Values estimated by a neural network (not calculations)

formula  functional  remark  n-SBH [eV]
P21/m ZrTe3(001) on Pm-3m BaSnO3(110)  ML-r2SCAN+rVV10 with HSE06 band edges  this method failed a lab check  0.07